# Properties predicted by machine learning for materials that may not exist

| formula | theory | remark | Schottky barrier to the conduction band [eV] |
|---|---|---|---|
| ZrB₂(101̄1) (P6/mmm)/GeO₂(110) (P4₂/mnm) | ML-r2SCAN+rVV10 with HSE06 band edges | this method failed a lab check | 0.39 |
| YPt3 on ZnS(001) | ML-r2SCAN with HSE06 band edges | this method failed a lab check | 1.12 |